Output of a DFT surrogate for possibly hypothetical materials (not first-principles results):

With ML-r²SCAN with HSE06 band edges, we obtain for an Au_Al center in Sc3AlP4 (P-43m, No. 215) (remark: further charges may be stable) an E(+1/0) - E_VBM of 0.44 eV. Calculations on an O_i center in AcVO4 (P-1, No. 2) with ML-DFT-HSE06 (remark: further charges may be stable) yield an E(+1/0) - E_VBM of 1.17 eV. Calculations on a Cr_Ag center in AgCrSnSe4 (Imma, No. 74) with ML-DFT-HSE06 (remark: further charges may be stable) yield an E(+1/0) - E_VBM of 0.69 eV. With ML-DFT-HSE06, we obtain for a Rh_Cs center in CsRh2F7 (C2/c, No. 15) (remark: further charges may be stable) an E(+1/0) - E_VBM of 1.02 eV.